Sc$_{3}$Ta$_{6}$AlO$_{21}$ (space group R3), at T = 300 K by ML-DFT (r2SCAN) -> lattice thermal conductivity without isotope scattering 3.9 W/m-K